Estimates, from a fitted model

# ML-estimated transverse sound velocity [m/s]; ML-estimated bulk modulus B [GPa]; ML-estimated shear modulus [GPa]
Tm0.99Yb0.01 1802 44.7 29.5
Zr3SiC2 4552 174 123
B1 Ni1 Zr1 3794 196 106
Al1 C1 N1 Zr3 4386 168 113
Fe1 Ge2 La2 Mn8 Si14 4036 137 93
Cr1 Te3 Ti1 1957 41.7 24.6
I1 Ir1 Zr1 (F-43m) 1788 62 29.1
Ca0.92Ni4Sb10.6Si1.4 2478 84 43.4
As2 Pt2 Si1 Zn1 2199 136 47.8
Zn3CdMo2Se10 1814 31.7 17.0
Cu2Ga0.2Ge0.8Se3 2080 53 23.2
Mg2Si0.44Sn0.44Ge0.11Bi0.01 3639 48.6 39.7
Cu0.76Ag0.24InTe2 1759 40.3 18.2
N1 S2 V1 2851 44.5 26.2
H7C6N13 2266 15.1 8.3
Fe2 Lu3 O10 Sb1 3179 188 79